These notes report only estimates from a machine-learned model of what the named methods would give, not calculations or measurements. Some random noise has been added.

If estimated r2SCAN is used for a single Mg atom replacing Si at the interface of Si(110) with an overlayer of Ti3Pt5 (relaxed from COD 1522192) (remark: an idealized interface), the resulting segregation energy (dopant energy at the best interface site minus that inside the semiconductor) is -3.88 eV.
The entry for interstitial Zr at the plane of contact between amorphous Sn0.6Zn0.4O1.6 and Si(001) (remark: an idealized interface; a learned potential made the glass) records the estimated r2SCAN segregation energy as about -3.4 eV.
This section concerns the W interstitial at the interface that Si(110) forms with Al (remark: an idealized interface), whose dopant segregation energy (positive if the dopant prefers the semiconductor interior to every interface site) in estimated r2SCAN is -3.5 eV.
The short answer is that the estimated r2SCAN segregation energy for a substitutional Ge atom at the interface of LaSn3 on Si(001) (remark: an idealized interface) is about 0.1 eV.
Turning to an interface between NiSi and Ge(110) containing an extra Pd atom between lattice sites (remark: an idealized interface), the estimated r2SCAN bulk-to-interface segregation energy amounts to -2.1 eV.
For interstitial Mn where ZrMo2 meets Si(111) (remark: an idealized interface), we find the estimated r2SCAN segregation energy (energy change on moving the dopant from inside the semiconductor to its most stable interface site) to be about -2.73 eV.
For the Cu/Si(001) heterointerface hosting Ga on a host lattice site (remark: an idealized interface), the estimated r2SCAN interfacial dopant segregation energy is -0.7 eV.
The estimated r2SCAN result for the segregation energy (final minus initial energy as the dopant leaves the semiconductor interior for the best interface site) of the B_Ge substitutional defect at the interface that Ge(111) forms with Ir2Si (remark: an idealized interface) is about -0.6 eV.
